Approximate values from a learned model for materials that may not exist:

Calculations on Si3S7 in Cm with ML-HSE06 yield a predicted energy band gap of 3.35 eV.
With ML-HSE06, we obtain for AlFePt2RhW in Amm2 a predicted energy band gap of 0.00 eV.
With ML-evGW0, we obtain for CuAlGeSiP4 in I-4 a predicted energy band gap of 1.45 eV.
Calculations on ZrSn3O8 in I2_13 with ML-HSE06 yield a predicted energy band gap of 3.96 eV.
Calculations on Na3TiAgAs2 in Cmc2_1 with ML-GW (G0W0@HSE06) yield a predicted energy band gap of 0.87 eV.
Calculations on GdW2S4Cl2F in P1 with ML-HSE06 yield a predicted energy band gap of 2.16 eV.
With ML-HSE06+D3, we obtain for (N2H5)(N5) in P2_1/c a predicted energy band gap of 6.05 eV.
With ML-HSE06, we obtain for K2HgGeSe4 in I-4 a predicted energy band gap of 2.20 eV.
Calculations on LaAl2V2Cu2Ni13 in P-3m1 with ML-HSE06 yield a predicted energy band gap of 0.00 eV.
Calculations on NaFeO3 in P2_12_12_1 with ML-HSE06 yield a predicted energy band gap of 2.02 eV.
Calculations on Sr3V2O7 in I4/mmm with ML-HSE06 yield a predicted energy band gap of 2.01 eV.
Calculations on Mg2Ni4C in Amm2 with ML-HSE06 yield a predicted energy band gap of 0.00 eV.
Calculations on LiRb2H3 in P-3m1 with ML-HSE06 yield a predicted energy band gap of 3.98 eV.
With ML-HSE06, we obtain for MnIn2SnCl6 in R-3 a predicted energy band gap of 3.33 eV.
Calculations on FeSbAs in P2_1/c with ML-HSE06 yield a predicted energy band gap of 0.41 eV.
With ML-HSE06, we obtain for Ca4Cu2MoWO12 in I4/mmm a predicted energy band gap of 2.69 eV.
Calculations on YScBiSb in R3m with ML-HSE06 yield a predicted energy band gap of 0.00 eV.
Calculations on Mn4TeAsPS in P-6m2 with ML-HSE06 yield a predicted energy band gap of 0.00 eV.
With ML-HSE06, we obtain for C4H8AgNO4S2 in P21/c a predicted energy band gap of 4.11 eV.
With ML-DD-r2SCANH with spin-orbit coupling, we obtain for Co6HgS2O13 in I41/a a predicted energy band gap of 3.56 eV.
Calculations on YVTe4 in C2 with ML-HSE06 yield a predicted energy band gap of 0.03 eV.
With ML-HSE06, we obtain for LuY2Ga3O9 in P6_3cm a predicted energy band gap of 4.63 eV.
With ML-HSE06, we obtain for CaAlP in Pnma a predicted energy band gap of 0.00 eV.
Calculations on Sr2BeZrS5 in Cmc21 with ML-G0W0 with spin-orbit coupling yield a predicted energy band gap of 2.33 eV.